Estimated by a model fitted to DFT

compound, method, remark, ideal work of separation [J/m^2]
film of hexagonal Ta3AlC2(0001) on tetragonal Hf3Ge(110), ML-r2SCAN+rVV10, -, 4.98
Pm-3m HfIr3(111) on Cmc21 Si2N2O(100), ML-r2SCAN+rVV10, this method failed a lab check: work of separation, 3.41
film of tetragonal TiAl3(101) on cubic ScAs(100), ML-r2SCAN+rVV10, -, 1.74
film of cubic ZnSe2(110) on orthorhombic Zn2SnO4(100) [spinel (110)], ML-r2SCAN+rVV10, -, 1.21
P63/mmc Sr(0001) on Fd-3m YRh2(110), ML-r2SCAN+rVV10, -, 2.38
film of cubic V3Sb(100) on hexagonal Hf(0001), ML-r2SCAN+rVV10, -, 3.73
P63/mmc Tm(0001) on P63/mmc PtSn(10-10), ML-r2SCAN+rVV10, -, 3.21
film of cubic Nb3Pt(111) on t-ZrO2(101), ML-r2SCAN+rVV10, this method failed a lab check: work of separation, 2.41
film of orthorhombic NiGe(001) on face-centered cubic Pd(111), ML-r2SCAN+rVV10, -, 3.42
Ca(111) on ZrC(001) (rock salt type), ML-r2SCAN+rVV10, "this method has passed no lab check, and failed one on pairs that react", 1.69
film of tetragonal CuAl2(110) on tetragonal Ta2B(001), ML-r2SCAN+rVV10, -, 3.53
film of cubic YP(100) on antifluorite Rh2P(110), ML-r2SCAN+rVV10, -, 1.83
P4/nmm CaHBr(001) on Fm-3m Xe(111), ML-r2SCAN+rVV10, -, 0.16
film of cubic GaAs(111)A on cubic ZnS(111)A, ML-r2SCAN+rVV10, -, 0.98
film of B1 NaI(100) on P-AuBr(001), ML-r2SCAN+rVV10, -, 0.17
film of pyrite-type PdAs2(100) on B1 MgO(100), ML-r2SCAN+rVV10, this method failed a lab check: work of separation, 0.57
film of cubic ZnS(111)A on trigonal CaCd2P2(0001), ML-r2SCAN+rVV10, -, 0.51
film of monoclinic Pd7Se2(10-1) on tetragonal Sr4P2O(001), ML-r2SCAN+rVV10, this method failed a lab check: work of separation, 1.87
film of cubic BN(110) on cubic Cs2PtCl6(110), ML-r2SCAN+rVV10, -, 0.31
film of hexagonal Cd(0001) on hexagonal AlN(11-20), ML-r2SCAN+rVV10, this method failed a lab check: work of separation, 0.84
Cmcm Pd3Te2(110) on P6322 Ni3N(11-21), ML-r2SCAN+rVV10, -, 2.44
Nb(110) on SiO2(001) (α-cristobalite structure), ML-r2SCAN+rVV10, this method failed a lab check: a work of adhesion's change between two substrates, 2.85
film of CrSi2-type TaGe2(10-10) on orthorhombic ScGe2(010), ML-r2SCAN+rVV10, -, 2.61
film of hexagonal YSi2(10-10) on tetragonal Ta3B2(100), ML-r2SCAN+rVV10, -, 3.43